Machine-learning estimates, not calculations

{"formula": "4H-SiC", "sg": "P63mc", "case": "nearest-neighbor pair of tin at a silicon site and an oxygen atom occupying a carbon site", "xc": "ML-HSE06", "binding energy, neutral complex from neutral partners [eV]": 1.14}
{"formula": "HfO2", "sg": "Pca21", "case": "B_Hf-Zr_Hf pair", "xc": "surrogate HSE06", "complex binding energy, B_Hf(-3) + Zr_Hf(0) → B_Hf–Zr_Hf(-3) [eV]": 0.19}
{"formula": "α-quartz SiO2", "case": "single Be atom replacing Si next to Te on the O sublattice", "xc": "estimated HSE06", "binding energy (positive if they attract) (Be_Si(-2) + Te_O(0) → Be_Si–Te_O(-2)) [eV]": 0.97}
{"formula": "2H-WS2", "sg": "P63/mmc", "case": "O_S substitution beside an Al_W substitution", "xc": "surrogate HSE06", "binding energy when E_F lies at the valence band's top [eV]": 0.43}
{"formula": "α-GaN", "case": "H_i-O_i pair", "xc": "ML-estimated HSE06", "fixed-charge binding energy (q = -1) [eV]": 2.1}
{"formula": "monoclinic Ga2O3", "case": "F substituting for O beside Ba replacing a Ga atom", "xc": "ML-HSE06", "fixed-charge binding energy (q = +2) [eV]": 0.42}
{"formula": "bixbyite In2O3", "case": "single Sr atom replacing In and an empty In lattice site on neighbouring sites", "xc": "ML-estimated HSE06", "E_B (neutral) [eV]": 1.79}
{"formula": "alpha-Al2O3", "sg": "R-3c", "case": "In_Al substitution paired with W substituting for Al", "xc": "ML-estimated HSE06", "energy gain upon In_Al(0) + W_Al(-1) → In_Al–W_Al(-1) [eV]": 0.28}
{"formula": "diamond-cubic Ge", "sg": "Fd-3m", "case": "complex of substitutional Na on the Ge sublattice and Sn at a Ge site", "xc": "estimated HSE06", "binding energy in the neutral charge state [eV]": 0.41}
{"formula": "HfZrO4", "sg": "Pc", "case": "La_Hf substitution beside Ag in place of one Zr atom, an ordered alloy", "xc": "ML-estimated HSE06", "binding energy for Ag_Zr(-2) + La_Hf(-1) → Ag_Zr–La_Hf(-3) [eV]": -0.01}
{"formula": "wurtzite BeO", "case": "Re_Be-F_i pair", "xc": "ML-estimated HSE06", "binding energy (attraction positive) for Re_Be(0) + F_i(-1) → Re_Be–F_i(-1) [eV]": 0.85}
{"formula": "wurtzite AlN", "sg": "P63mc", "case": "iron substituting for aluminum paired with an yttrium atom occupying an aluminum site", "xc": "surrogate HSE06", "energy lowering upon pairing, Fe_Al(0) + Y_Al(0) → Fe_Al–Y_Al(0) [eV]": 0.09}
{"formula": "rutile GeO2", "sg": "P42/mnm", "case": "Ag on Ge's site next to C on O's site", "xc": "surrogate HSE06", "energy released by the reaction Ag_Ge(-1) + C_O(+2) → Ag_Ge–C_O(+1) [eV]": 4.82}
{"formula": "ZnTe", "sg": "F-43m", "case": "one W atom in place of a host Zn atom and Si at a site normally held by Zn on neighbouring sites", "xc": "ML-HSE06", "binding energy (positive if they attract) (Si_Zn(+2) + W_Zn(+1) → Si_Zn–W_Zn(+3)) [eV]": -0.37}
{"formula": "Cu2O", "sg": "Pn-3m", "case": "one Co atom in an interstitial position adjacent to H at an interstitial site", "xc": "ML-predicted HSE06", "binding energy (positive if they attract) (Co_i(0) + H_i(0) → Co_i–H_i(0)) [eV]": 1.02}
{"formula": "hafnon, HfSiO4", "case": "phosphorus replacing an oxygen atom beside lanthanum replacing a hafnium atom", "xc": "surrogate HSE06", "pair binding energy at total charge -2 [eV]": -0.39}
{"formula": "rutile TiO2", "sg": "P42/mnm", "case": "Si on O's site next to interstitial Ni", "xc": "surrogate HSE06", "binding energy (positive if they attract) (between neutral defects) [eV]": 0.77}
{"formula": "bixbyite Y2O3", "case": "F at an O site paired with a N atom at an interstitial site", "xc": "ML-HSE06", "binding energy of the pair in charge state +3 [eV]": -0.44}
{"formula": "C", "sg": "Fd-3m", "case": "Ge on C's site next to interstitial vanadium (V, which isn't a vacancy)", "xc": "ML-estimated HSE", "binding energy (positive if they attract) (Fermi level at the conduction band's bottom) [eV]": 1.24}
{"formula": "monoclinic ZrO2", "sg": "P21/c", "case": "single Cd atom replacing Zr next to Ga occupying one Zr site", "xc": "estimated HSE06", "binding energy for Cd_Zr(0) + Ga_Zr(0) → Cd_Zr–Ga_Zr(0) [eV]": 1.05}
{"formula": "zinc-blende AlAs", "sg": "F-43m", "case": "Si occupying one Al site adjacent to Cl on the As sublattice", "xc": "estimated HSE06", "binding energy of the -1 complex [eV]": 0.92}
{"formula": "zinc-blende GaP", "case": "C_i defect and the Mg_Ga substitutional defect side by side", "xc": "surrogate HSE06", "binding energy (positive if they attract) (between neutral defects) [eV]": 1.48}
{"formula": "rutile SnO2", "case": "C substituting for O with the Nb_Sn substitutional defect as its nearest neighbour", "xc": "ML-estimated HSE06", "Fermi-level-dependent binding energy at the valence band's top [eV]": -1.36}
{"formula": "zinc-blende CdTe", "case": "substitutional Sb on the Cd site directly beside Cl on the Te sublattice", "xc": "ML-HSE06", "stabilization energy of the pair in Cl_Te(+1) + Sb_Cd(+1) → Cl_Te–Sb_Cd(+2) [eV]": 0.02}
{"formula": "rock-salt MgO", "case": "P_O-Cu_i complex", "xc": "estimated HSE06", "equilibrium binding energy at mid-gap [eV]": 1.39}
{"formula": "bulk hexagonal BN", "case": "Si atom occupying a B site next to an extra, interstitial Mn atom", "xc": "ML-estimated HSE06", "complex binding energy, Si_B(0) + Mn_i(0) → Si_B–Mn_i(0) [eV]": 2.22}
{"formula": "Si-I", "case": "Cr at an interstitial site adjacent to vanadium at an interstitial site", "xc": "surrogate hybrid DFT (HSE06)", "Eb (positive means attraction) for (Crᵢ–vanadiumᵢ)⁺¹ formed from Crᵢ⁺¹ + vanadiumᵢ⁰ [eV]": 1.03}
{"formula": "rhombohedral LaAlO3", "case": "nearest-neighbour pair of Ag substituting for Al and an interstitial H atom", "xc": "estimated HSE06", "binding energy, neutral complex from neutral partners [eV]": 5.1}
{"formula": "cubic Sc2O3", "case": "nearest-neighbour configuration of a vacancy on the Sc sublattice and a single Be atom replacing Sc", "xc": "surrogate HSE06", "binding energy of the neutral pair [eV]": 1.42}
{"formula": "In0.5Ga0.5As, with In and Ga in alternate (001) planes (the real alloy is mostly random)", "case": "Li at an interstitial site directly beside Si on the In sublattice", "xc": "ML-predicted HSE06", "binding energy for Si_In(+1) + Li_i(+1) → Si_In–Li_i(+2) [eV]": -0.4}
{"formula": "bulk 2H-MoS2", "case": "Sn occupying one Mo site and F at a site normally held by S on neighbouring sites", "xc": "ML-predicted HSE06", "binding energy with pair and constituents neutral [eV]": 1.48}
{"formula": "ZB InP", "case": "Zn on In's site next to interstitial N", "xc": "surrogate HSE06", "pair binding energy (Zn_In(-1) + N_i(0) → Zn_In–N_i(-1)) [eV]": 0.3}